Estimates for ideal, clean interfaces

1. P-3m1 Ti2O(10-10) on Cm AlGa3N4(010) [wurtzite (11-20)]: estimated r2SCAN+rVV10 (remark: this method failed a lab check: work of separation) work per unit area to separate the interface into two free surfaces 3.48 J m-2
2. F-43m BAs(111)A on P-3m1 BaMg2P2(0001): estimated r2SCAN+rVV10 work per unit area to separate the interface into two free surfaces 1.11 J m-2
3. B1 LaBi (100)/CsCl-type ErMg (100) interface: estimated r2SCAN+rVV10 work per unit area to separate the interface into two free surfaces 1.51 J m-2
4. Cd(0001) on IrSi(011) (MnP structure): estimated r2SCAN+rVV10 (remark: this method has passed no lab check, and failed one on pairs that react) reversible work per unit area to separate the interface into two free surfaces 1.71 J m-2
5. orthorhombic NbB (010)/orthorhombic Ta<sub>5</sub>B<sub>6</sub> (111) interface: estimated r2SCAN+rVV10 work per unit area to separate the interface into two free surfaces 5.45 J m-2
6. cubic TiIr<sub>3</sub> (110)/monoclinic Pt<sub>3</sub>Si (10-1) interface: estimated r2SCAN+rVV10 work per unit area to separate the interface into two free surfaces 4.49 J m-2
7. Pm-3m FeRh(110) on Fm-3m CoSi2(111): estimated r2SCAN+rVV10 work per unit area to separate the interface into two free surfaces 3.64 J m-2
8. orthorhombic IrGe (001)/cubic LaNi<sub>2</sub> (111) interface: estimated r2SCAN+rVV10 work per unit area to separate the interface into two free surfaces 3.16 J m-2